Output of a DFT surrogate for possibly hypothetical materials:

We ran ML-HSE06 on V2Te5 (space group Cmcm) and found that its predicted band gap E_g is 0.00 eV. We ran ML-r²SCAN with HSE06 band edges on GaN(000-1) contacted by HfNi2Ga (remark: this method failed a lab check) and found that its Schottky barrier Φ_n is 1.13 eV. We ran ML-r²SCAN+rVV10 on C10H10Cl6OZr (space group P-1, no. 2) and found that its hole effective mass m_p* is 8.9 m_e. We ran ML-r²SCAN+rVV10 on hexagonal Os(0001) deposited on tetragonal HfH2(101) (remark: this method failed a lab check) and found that its work of separation is 4.09 J/m².